Surrogate-model predictions

Q: What does surrogate r2SCAN meta-GGA give for arsenic diffusing interstitially in β-silicon nitride in P6<sub>3</sub>/m, no. 176 (q = +3)?
A: The migration barrier is 0.27 eV.

Task: estimate the ML-r2SCAN meta-GGA result for Si migration by the interstitial mechanism in AlAs in F-43m (zinc-blende, charge 0).
Answer: migration barrier 0.84 eV